Compound & Symmetry & Method & Remark & Highest zone-center phonon [cm⁻¹] \\
\hline
potassium silver arsenide K$_{2}$AgAs & No. 63 & ML-r²SCAN & without LO-TO splitting & 223 \\
copper cobalt titanium oxide CuCoTiO$_{4}$ & No. 43 & ML-r²SCAN & without LO-TO splitting & 718 \\
La$_{7}$Hf$_{7}$Fe$_{4}$Pt$_{2}$Rh$_{10}$ & No. 129 & ML-r²SCAN & without LO-TO splitting & 236 \\
C$_{8}$H$_{16}$CaO$_{9}$P$_{2}$ & No. 15 & ML-r²SCAN & without LO-TO splitting & 3447 \\